Machine-learning estimates, not calculations

formula; theory; remark; result
film of La3TaO7(001) (Cmcm) on CuAlSe2(110) (I-42d); estimated r2SCAN+rVV10; -; work of interfacial separation 1.32 J/m2
film of YIr2(111) (Fd-3m) on TiAl3(001) (I4/mmm); estimated r2SCAN+rVV10; -; work of interfacial separation 3.82 J/m2
film of YNi2(110) (Fd-3m) on Sr2SnS4(100) (Ama2); estimated r2SCAN+rVV10; this method failed a lab check: work of separation; work of interfacial separation 2.24 J/m2
film of Th(100) (Fm-3m) on LiBr(100) (Fm-3m); estimated r2SCAN+rVV10; this method failed a lab check: work of separation; work of interfacial separation 0.46 J/m2
film of LuMg(110) (Pm-3m) on MgPd(100) (Pm-3m); estimated r2SCAN+rVV10; -; work of interfacial separation 3.97 J/m2
film of Ni3N(0001) (P6_322) on NaCl(100) (Fm-3m); estimated r2SCAN+rVV10; this method failed a lab check: work of separation; work of interfacial separation 0.56 J/m2
film of WSi2(101) (I4/mmm) on TiSi2(021) (Cmcm); estimated r2SCAN+rVV10; -; work of interfacial separation 2.71 J/m2
P63/mmc Nb2GaC(0001) on P-3m1 Ac2O3(0001); estimated r2SCAN+rVV10; this method failed a lab check: work of separation; work of interfacial separation 1.61 J/m2
Fm-3m LaSe(100) on Fdd2 Ba3P4(100); estimated r2SCAN+rVV10; this method failed a lab check: work of separation; work of interfacial separation 0.84 J/m2
film of NiAl(110) (Pm-3m) on Nb3S4(10-10) (P6_3/m); estimated r2SCAN+rVV10; -; work of interfacial separation 1.54 J/m2
Fm-3m Cu(111) on P4/mmm PdHg(101); estimated r2SCAN+rVV10; -; work of interfacial separation 2.62 J/m2
film of HoHg(111) (Pm-3m) on RbLaS2(10-14) (R-3m); estimated r2SCAN+rVV10; this method failed a lab check: work of separation; work of interfacial separation 1.1 J/m2
P6/mmm SrPd5(11-21) on I4/mcm Mo5Si3(101); estimated r2SCAN+rVV10; -; work of interfacial separation 3.99 J/m2
Fm-3m TiN(100) on Pm-3m SrMg(100); estimated r2SCAN+rVV10; -; work of interfacial separation 1.35 J/m2
Os(0001) on Zr-ended SrZrO3(010) (orthorhombic perovskite structure); estimated r2SCAN+rVV10; this method failed a lab check: a work of adhesion's change between two substrates; work of separation (WoS) 1.67 J/m2
film of Ba2ZrO4(110) (I4/mmm) on CuBS2(101) (I-42d); estimated r2SCAN+rVV10; -; work of interfacial separation 1.06 J/m2
film of Ti2O(10-10) (P-3m1) on TaNi3(010) (Pmmn); estimated r2SCAN+rVV10; -; work of interfacial separation 5.26 J/m2
film of LaPd3(111) (Pm-3m) on K3Sb(0001) (P6_3/mmc); estimated r2SCAN+rVV10; this method failed a lab check: work of separation; work of interfacial separation 1.09 J/m2
film of NbTe4(100) (P4/mcc) on NiSi(001) (Pnma); estimated r2SCAN+rVV10; -; work of interfacial separation 0.95 J/m2
film of InP(110) (F-43m) on ZnAl2S4(110) (Fd-3m); estimated r2SCAN+rVV10; -; work of interfacial separation 0.62 J/m2
Al3Sc(111) on MgTiO3(10−14) (ilmenite structure); estimated r2SCAN+rVV10; this method failed a lab check: a work of adhesion's change between two substrates; work of separation (WoS) 1.17 J/m2
C2/m GaTe(20-1) on R-3m NaRhO2(0001); estimated r2SCAN+rVV10; -; work of interfacial separation 0.46 J/m2
film of NbPd3(101) (I4/mmm) on Nb(100) (Im-3m); estimated r2SCAN+rVV10; -; work of interfacial separation 4.67 J/m2
Fd-3m YIr2(110) on Pnma PbBr2(101); estimated r2SCAN+rVV10; this method failed a lab check: work of separation; work of interfacial separation 1.48 J/m2